According to ML-r2SCAN+rVV10, the (001) surface of orthorhombic Pd$_{3}$Cs$_{2}$ (space group Immm, No. 71) has a work function Φ of 1.52 eV.